ML estimates for materials that may not exist (not simulated directly):

Ca2AcVN4 (Pmn21) by ML-r2SCAN meta-GGA → electronic permittivity 5.8
TaV2MoO6 (R3) by ML-r2SCAN+U and HSE06 → electronic permittivity 6.2
MgHgSb4 (P2/c) by ML-HSE06, on the structure from r2SCAN+rVV10 → electronic permittivity in HSE06 18
InRh2Au3F18 (P312) by ML-r2SCAN meta-GGA → electronic permittivity 3.9
C11H13NO4 (C2/m) by ML-r2SCANh → electronic permittivity 2.7
NbVO4F2 (P21/c) by ML-HSE06 hybrid DFT → electronic permittivity 4.1
Zr2Cu5AgW4O19 (F-43m) by ML-HSE06 hybrid DFT → electronic permittivity 5.8
Nb3Al3Ag3PO13 (Amm2) by ML-r2SCAN meta-GGA → electronic permittivity by r2SCAN 4.9
Na4CaSi2Te2O11 (P-4) by ML-r2SCAN and HSE06 → electronic permittivity 2.9
AgPSe3 (R-3) by ML-HSE06 hybrid DFT → electronic permittivity 7.8
LiAl2O2N (Pnnm) by ML-r2SCAN meta-GGA → electronic permittivity by r2SCAN 3.1
SrCu(CO3)F2 (Pbcm) by ML-r2SCAN and HSE06 → electronic permittivity 2.8